# Values estimated by a neural network for possibly hypothetical materials (not simulated directly)

## SrScO2I (space group Cmcm)
ML-r2SCAN results
estimated band gap: 3.8 eV

## BaEuF4 (space group P21/m)
ML-r2SCAN results
estimated band gap: 0.8 eV

## Co4ScC4 (space group P42/nmc)
ML-r2SCAN results
estimated band gap: 0.0 eV

## HoRbPo2 (space group R-3m)
ML-r²SCAN+rVV10 results
remark: 4f levels left out
estimated band gap: 1.4 eV

## GaBa3Sb3 (space group Cmce)
ML-r²SCAN+rVV10 results
estimated band gap: 0.4 eV

## GaIn3Nb9Ti3 (space group Pmn21)
ML-r2SCAN results
estimated band gap: 0.0 eV

## Sn3PuF3 (space group R-3c)
ML-r2SCAN results
estimated band gap: 0.0 eV

## Rh2MnAu (space group P4/mmm)
ML-r2SCAN results
estimated band gap: 0.0 eV